Output of a DFT surrogate for materials that may not exist (not calculations).

crystal, space group, case, functional, result
HfNi4Cu, F-43m, -, ML-r²SCAN, interband ε2 (5 eV) 9.2
PuPa2Tl2Te6, "Cm, monoclinic", -, ML-r2SCAN+rVV10, states at Fermi level 0.481 per eV per atom
InZn3Mg4, "P4/mmm, tetragonal", -, ML-r²SCAN, resistivity times mean free path along worst axis 9.4 ×10⁻¹⁶ Ω m²
CoGeNbO6, "P42nm, tetragonal", at 300 K, ML-r2SCAN+U, four phonon percent of heat carrying phonons scattering 3.68
Al2Ag, "Fm-3m, cubic", -, ML-r²SCAN, mean phonon frequency 194 cm-1
La2InSi, Fm-3m, -, ML-r²SCAN, states at Fermi level 0.566 per eV per atom
InIr6HfB, "F-43m, cubic", -, ML-r²SCAN, formation energy with spin-orbit coupling -0.48 eV/atom
MoFeLa, "C2/m, monoclinic", -, ML-r²SCAN, reflectance (633 nm) 59.2 %